Output of a DFT surrogate for possibly hypothetical materials

Task: estimate the ML-HSE06 result for Tl<sub>3</sub>V<sub>2</sub>Br<sub>9</sub> [P2<sub>1</sub>].
Answer: high-frequency relative permittivity 4.46

Q: What does ML-r2SCAN give for CuWZn<sub>6</sub> [P4/mmm]?
A: The free-carrier plasma frequency is 4.70 eV.